Predictions of a model fitted to DFT for known or invented materials.

Q: What does ML-r²SCAN give for Li21GdMg3Ta28Mn7 [P4/mmm]?
A: The interband imaginary permittivity ε″ at 2 eV is 20.

Q: What does ML-r2SCAN+rVV10 give for Ba4BiSb2Se [P2/m]?
A: The interband imaginary permittivity ε″ at 2 eV is 5.9.

Q: What does ML-r²SCAN give for Sc4WPt5 [P4/mmm]?
A: The interband imaginary permittivity ε″ at 2 eV is 12.

Q: What does ML-r²SCAN give for ZrPt7Si2 [I4/mmm]?
A: The interband imaginary permittivity ε″ at 2 eV is 29.

Q: What does ML-r²SCAN give for Sc5MgCu4 [P4/mmm]?
A: The interband imaginary permittivity ε″ at 2 eV is 9.

Q: What does ML-r²SCAN give for Cu6GaLa [I4/mmm]?
A: The interband imaginary permittivity ε″ at 2 eV is 11.

Task: estimate the ML-r²SCAN result for TiZnAu [P4/nmm].
Answer: interband imaginary permittivity ε″ at 2 eV 26

Task: estimate the ML-r²SCAN result for Sc2CoCu [Fm-3m].
Answer: interband imaginary permittivity ε″ at 2 eV 13

Q: What does ML-r²SCAN give for La2Ni4CsGa3 [P-4m2]?
A: The interband imaginary permittivity ε″ at 2 eV is 16.

Q: What does ML-r²SCAN give for NbPd3 [Pmmn]?
A: The interband imaginary permittivity ε″ at 2 eV is 31.

Task: estimate the ML-r²SCAN result for Ir6PdPt [P4/mmm].
Answer: interband imaginary permittivity ε″ at 2 eV 32

Task: estimate the ML-r²SCAN result for CaGePdGa2 [P4/nmm].
Answer: interband imaginary permittivity ε″ at 2 eV 17

Task: estimate the ML-r2SCAN+rVV10 result for Si3AsTe6 [P21/m].
Answer: interband imaginary permittivity ε″ at 2 eV 15

Task: estimate the ML-r²SCAN result for LaAl3Ga [I4mm].
Answer: interband imaginary permittivity ε″ at 2 eV 25

Q: What does ML-r²SCAN give for SnLaAl6 [P4/mmm]?
A: The interband imaginary permittivity ε″ at 2 eV is 30.

Q: What does ML-r²SCAN give for La6Mn3Ge2B3 [P-62m]?
A: The interband imaginary permittivity ε″ at 2 eV is 18.

Task: estimate the ML-r²SCAN result for Si4Mg3Bi [P4/mmm].
Answer: interband imaginary permittivity ε″ at 2 eV 19

Task: estimate the ML-r²SCAN result for Zr2WB6 [P6/mmm].
Answer: interband imaginary permittivity ε″ at 2 eV 14

Q: What does ML-r²SCAN give for ZnIr4Sn6 [I-42m]?
A: The interband imaginary permittivity ε″ at 2 eV is 12.

Task: estimate the ML-r²SCAN result for CrAl7 [Fm-3m].
Answer: interband imaginary permittivity ε″ at 2 eV 34

Task: estimate the ML-r²SCAN result for Au2WTa [P-1].
Answer: interband imaginary permittivity ε″ at 2 eV 24

Task: estimate the ML-r²SCAN result for ScHfOsIr [P21/m].
Answer: interband imaginary permittivity ε″ at 2 eV 20

Q: What does ML-r²SCAN give for Ca2Ru2Ag2B [C2/m]?
A: The interband imaginary permittivity ε″ at 2 eV is 14.

Q: What does ML-r2SCAN+rVV10 give for Ba14MgGa2P14Pt9Au7 [P-6m2]?
A: The interband imaginary permittivity ε″ at 2 eV is 9.

Task: estimate the ML-r²SCAN result for Rh5In4Ga [P4/mmm].
Answer: interband imaginary permittivity ε″ at 2 eV 15

Q: What does ML-r²SCAN give for FeNi2Cu9 [I41/amd]?
A: The interband imaginary permittivity ε″ at 2 eV is 18.

Task: estimate the ML-r²SCAN result for TbY2Mg3Ti4Zn2 [Fm-3m].
Answer: interband imaginary permittivity ε″ at 2 eV 19

Q: What does ML-r2SCAN+rVV10 give for Sr4Cu4Sn6Sb [I4mm]?
A: The interband imaginary permittivity ε″ at 2 eV is 15.

Task: estimate the ML-r2SCAN+rVV10 result for SrZn2Sb2 [P-3m1].
Answer: interband imaginary permittivity ε″ at 2 eV 6.2

Q: What does ML-r²SCAN give for Hf3CoPd2Sc3 [P-62m]?
A: The interband imaginary permittivity ε″ at 2 eV is 19.

Task: estimate the ML-r²SCAN result for WNb2Ga [P4/mmm].
Answer: interband imaginary permittivity ε″ at 2 eV 31

Task: estimate the ML-r²SCAN result for LaMgAl2Ga2 [P-3m1].
Answer: interband imaginary permittivity ε″ at 2 eV 25